To the reader: each result here is what a machine-learned model estimates the named functional would give, not a calculation or measurement. Some random noise has been added.

System: one Au atom in an interstitial position adjacent to Cu on the Ge sublattice in germanium; functional: ML-estimated HSE06; neutral-state binding energy: 1.70 eV.
With the ML-estimated HSE06 functional, the pairwise binding energy for a pair of adjacent defects in silicon comprising a single Na atom replacing Si and one Ag atom in place of a host Si atom (remark: all defects neutral) works out to about 2.0 eV.
We report the ML-estimated HSE06 sequential binding energy (energy with which the preformed neutral cluster holds one further neutral interstitial) for a single B interstitial trapped by a vacancy decorated with four Zn on adjacent substitutional sites in germanium as about 2.21 eV.
The ML-estimated HSE06 value of the defect-defect binding energy for Al at an interstitial site with Ba at a site normally held by Si as its nearest neighbour in silicon (remark: all defects neutral) is 3.0 eV.
